Estimates, from a fitted model

Columns: ML-estimated Debye temperature [kelvin]; ML-estimated thermal conductivity λ [W/m·K]; ML-estimated compression modulus [GPa]
SB2 is 911 80 130
Ba₂Pr(SrO₂)₄ is 354 1.3 90
LuP2Pt is 284 11 140
tetragonal GdRu₄In₆ (space group #121) is 272 10 130
BaYGe4N7 is 501 4.5 150
Ba₂YCo₄Ge₈ is 326 7.1 90
Ne0.9Cr0.1 is 129 3.0 3.0
TlSeSAu is 129 0.78 30
SnPdSe is 241 2.0 100
CeCoSb₃ is 255 1.7 90
Zn₀.₂₅Cd₀.₇₅Se is 200 3.4 55
Rb2CoSe2 is 158 1.2 21
RbIn₂CuBi₂F₈ is 216 0.8 47
EuAgPd4 is 245 33 120
Rb6BaNi2As4 is 153 0.73 20
Ni₂SiSe₄ is 263 3.3 74
AlInTb is 270 17 68
CaCr2P2 is 385 20 80
Al₃Sc₀.₉₃Sb₀.₀₇ is 564 73 90
cubic NbTlRh₂ (space group #225) is 236 12 190
Bi₂Ru is 198 3.9 90
Lu₂B₅Al₁₄ is 496 50 110
cubic HfCu₄.₇₅Ag₀.₂₅ (space group #216) is 320 20 150
Eu₂AgTe₀.₅₆W₀.₄₄O₆ is 311 2.0 120